Estimates for ideal, clean interfaces

At the ML-estimated r2SCAN+rVV10 level, the C15 MgCu<sub>2</sub>(111)/rhombohedral CaCN<sub>2</sub>(11-20) interface (remark: this method failed a lab check: work of separation) shows a work per unit area to separate the interface into two free surfaces of 0.85 J m-2.
According to ML-estimated r2SCAN+rVV10, the hexagonal Nb<sub>2</sub>GaC(0001)/cubic GaSb(111)A interface (remark: this method failed a lab check: work of separation) has a work per unit area to separate the interface into two free surfaces of 2.86 J m-2.
According to ML-estimated r2SCAN+rVV10, the monoclinic TaS<sub>3</sub>(10-2)/tetragonal ZrH<sub>2</sub>(112) interface has a work per unit area to separate the interface into two free surfaces of 1.8 J m-2.
According to ML-estimated r2SCAN+rVV10, the cubic C(111)/ε-GaSe(0001) interface has a work per unit area to separate the interface into two free surfaces of 0.96 J m-2.
At the ML-estimated r2SCAN+rVV10 level, the bcc V(110)/cubic TaN(100) interface shows a work per unit area to separate the interface into two free surfaces of 4.08 J m-2.
According to ML-estimated r2SCAN+rVV10, the fcc Rh(100)/tetragonal CuGaS<sub>2</sub>(110) interface (remark: this method failed a lab check: work of separation) has a work per unit area to separate the interface into two free surfaces of 2.46 J m-2.
According to ML-estimated r2SCAN+rVV10, the monoclinic ZnWO<sub>4</sub>(010)/rhombohedral AlF<sub>3</sub>(01-12) interface has a work per unit area to separate the interface into two free surfaces of 0.88 J m-2.
According to ML-estimated r2SCAN+rVV10, the tetragonal BaTiO<sub>3</sub>(210)/rhombohedral La<sub>2</sub>GeI<sub>2</sub>(0001) interface has a work per unit area to separate the interface into two free surfaces of 0.36 J m-2.
At the ML-estimated r2SCAN+rVV10 level, the rhombohedral MgAl<sub>2</sub>Se<sub>4</sub>(0001)/cubic SrCl<sub>2</sub>(111) interface shows a work per unit area to separate the interface into two free surfaces of 0.17 J m-2.
At the ML-estimated r2SCAN+rVV10 level, the cubic LaSe(100)/pyrite CoS<sub>2</sub>(100) interface shows a work per unit area to separate the interface into two free surfaces of 2.03 J m-2.
At the ML-estimated r2SCAN+rVV10 level, CuPd(110) on Li<sub>2</sub>CO<sub>3</sub>(001) (zabuyelite type) (remark: this method failed a lab check: a work of adhesion's change between two substrates) shows a reversible work per unit area to separate the interface into two free surfaces of 0.51 J m-2.
At the ML-estimated r2SCAN+rVV10 level, P42/mnm IrO2(100) on P4/mmm NbRu(101) shows a work per unit area to separate the interface into two free surfaces of 4.89 J m-2.
At the ML-estimated r2SCAN+rVV10 level, the cubic TiC(100)/α-Ti<sub>3</sub>SiC<sub>2</sub>(10-12) interface shows a work per unit area to separate the interface into two free surfaces of 3.29 J m-2.
At the ML-estimated r2SCAN+rVV10 level, the cubic Pd<sub>3</sub>Sn(100)/cubic LaPt<sub>2</sub>(110) interface shows a work per unit area to separate the interface into two free surfaces of 3.13 J m-2.
According to ML-estimated r2SCAN+rVV10, the cubic TiW(110) [bcc (110)]/fcc Co(111) interface has a work per unit area to separate the interface into two free surfaces of 5.28 J m-2.
At the ML-estimated r2SCAN+rVV10 level, the hexagonal Pd<sub>2</sub>Si(10-10)/tetragonal HfO<sub>2</sub>(101) interface (remark: this method failed a lab check: work of separation) shows a work per unit area to separate the interface into two free surfaces of 1.46 J m-2.